Output of a DFT surrogate for real and hypothetical materials (not calculations).

1. Ti2AlZnC3 (C2/m), (201) surface: ML-PBEsol surface energy 1.58 J/m²